1. triclinic MgInO(PO4) (space group P-1, No. 2): ML-r2SCAN+rVV10 shifted to the HSE06 gap estimated energy difference ΔE (absorption onset minus band gap) 0.513 eV
2. tetragonal Rb2PtO2 (space group I4/mmm, No. 139): ML-r2SCAN shifted to the HSE06 gap estimated energy difference ΔE (absorption onset minus band gap) 0.041 eV
3. hexagonal Ce3BeAlS7 (space group P63, No. 173): ML-r2SCAN shifted to the HSE06 gap estimated energy difference ΔE (absorption onset minus band gap) 0.054 eV
4. triclinic LiPm(SO4)2 (space group P-1, No. 2): ML-r2SCAN shifted to the HSE06 gap (remark: 4f levels left out) estimated energy difference ΔE (absorption onset minus band gap) 0.128 eV
5. monoclinic TlSbS3 (space group C2/m, No. 12): ML-r2SCAN+rVV10 shifted to the HSE06 gap estimated energy difference ΔE (absorption onset minus band gap) 0.310 eV
6. monoclinic C6H9FP2O2 (space group C2/c, No. 15): ML-r2SCAN+rVV10 shifted to the HSE06 gap estimated energy difference ΔE (absorption onset minus band gap) 0.095 eV
7. trigonal Na2PdI6 (space group P-31m, No. 162): ML-r2SCAN+rVV10 shifted to the HSE06 gap estimated energy difference ΔE (absorption onset minus band gap) 0.138 eV
8. monoclinic Sr3RhIrO6 (space group C2/c, No. 15): ML-r2SCAN shifted to the HSE06 gap estimated energy difference ΔE (absorption onset minus band gap) 0.063 eV
9. Ga2BiS4 (space group I4/m): ML-r2SCAN+rVV10 shifted to the HSE06 gap estimated energy difference ΔE (absorption onset minus band gap) 0.202 eV
10. tetragonal BiVNbO6 (space group P42nm, No. 102): ML-r2SCAN+U shifted to the HSE06 gap estimated energy difference ΔE (absorption onset minus band gap) 0.109 eV
11. triclinic Ba2FeBiSe2S3 (space group P1, No. 1): ML-r2SCAN+rVV10 shifted to the HSE06 gap estimated energy difference ΔE (absorption onset minus band gap) 0.138 eV
12. rhombohedral USeF4 (space group R3m, No. 160): ML-r2SCAN shifted to the HSE06 gap + spin-orbit coupling estimated energy difference ΔE (absorption onset minus band gap) 0.027 eV
13. hexagonal CaAg2(P2O7)2 (space group P63/mmc, No. 194): ML-r2SCAN shifted to the HSE06 gap estimated energy difference ΔE (absorption onset minus band gap) 0.091 eV
14. CsLiGeAs2 (space group C2/m): ML-r2SCAN+rVV10 shifted to the HSE06 gap estimated energy difference ΔE (absorption onset minus band gap) 0.294 eV
15. monoclinic HfV2S6 (space group C2/m, No. 12): ML-r2SCAN+U shifted to the HSE06 gap estimated energy difference ΔE (absorption onset minus band gap) 0.161 eV
16. orthorhombic Mg14CdCaO16 (space group Pmmm, No. 47): ML-r2SCAN+U shifted to the HSE06 gap estimated energy difference ΔE (absorption onset minus band gap) 1.036 eV
17. orthorhombic BiCr2SbO8 (space group Cmmm, No. 65): ML-r2SCAN+U shifted to the HSE06 gap estimated energy difference ΔE (absorption onset minus band gap) 0.727 eV
18. LuTbO3 (space group P63cm): ML-r2SCAN shifted to the HSE06 gap (remark: 4f levels left out) estimated energy difference ΔE (absorption onset minus band gap) 0.358 eV
19. CaZnF4 (space group I41/a): ML-r2SCAN shifted to the HSE06 gap estimated energy difference ΔE (absorption onset minus band gap) 0.101 eV
20. hexagonal FrAl3(Se2O5)3(SeO3)2 (space group P-62c, No. 190): ML-r2SCAN shifted to the HSE06 gap estimated energy difference ΔE (absorption onset minus band gap) 0.111 eV
21. GdPdSbO6 (space group P312): ML-r2SCAN shifted to the HSE06 gap estimated energy difference ΔE (absorption onset minus band gap) 0.139 eV
22. orthorhombic FrLi2P (space group Pmmn, No. 59): ML-r2SCAN+rVV10 shifted to the HSE06 gap estimated energy difference ΔE (absorption onset minus band gap) 0.529 eV
23. triclinic K2WBr2F4 (space group P-1, No. 2): ML-r2SCAN+U+rVV10 shifted to the HSE06 gap estimated energy difference ΔE (absorption onset minus band gap) 1.641 eV
24. monoclinic Rb2CeSbS4 (space group P2/m, No. 10): ML-r2SCAN+rVV10 shifted to the HSE06 gap estimated energy difference ΔE (absorption onset minus band gap) 0.575 eV
25. monoclinic magnesium gallium selenide (space group P21/c, No. 14): ML-r2SCAN shifted to the HSE06 gap + spin-orbit coupling estimated energy difference ΔE (absorption onset minus band gap) 0.104 eV
26. monoclinic LiCuO2 (space group C2/c, No. 15): ML-r2SCAN+U shifted to the HSE06 gap estimated energy difference ΔE (absorption onset minus band gap) 0.453 eV
27. trigonal RbSrNdBr6 (space group P-31c, No. 163): ML-r2SCAN+rVV10 shifted to the HSE06 gap (remark: 4f levels left out) estimated energy difference ΔE (absorption onset minus band gap) 0.054 eV
28. rhombohedral LaGaF6 (space group R-3, No. 148): ML-r2SCAN shifted to the HSE06 gap + spin-orbit coupling estimated energy difference ΔE (absorption onset minus band gap) 0.106 eV
29. triclinic S8H11BF4N6O2 (space group P-1, No. 2): ML-r2SCAN+rVV10 shifted to the HSE06 gap estimated energy difference ΔE (absorption onset minus band gap) 0.043 eV
30. triclinic KNa2Li4B7O14 (space group P-1, No. 2): ML-r2SCAN shifted to the HSE06 gap estimated energy difference ΔE (absorption onset minus band gap) 0.563 eV
31. tetragonal RbTlF2 (space group P-421c, No. 114): ML-r2SCAN shifted to the HSE06 gap estimated energy difference ΔE (absorption onset minus band gap) 0.158 eV
32. monoclinic BaCr3(P2O7)2 (space group C2, No. 5): ML-r2SCAN+U shifted to the HSE06 gap estimated energy difference ΔE (absorption onset minus band gap) 0.133 eV